Surrogate-model predictions

| Compound | Theory | Remark | Work of separation per unit area [J/m²] |
|---|---|---|---|
| Mo(100)/Nb₂B₃(111) | ML-estimated r2SCAN+rVV10 | - | 4.63 |
| Ni₃S₂(101̄1)/CuInS₂(110) | ML-estimated r2SCAN+rVV10 | this method failed a lab check: work of separation | 0.69 |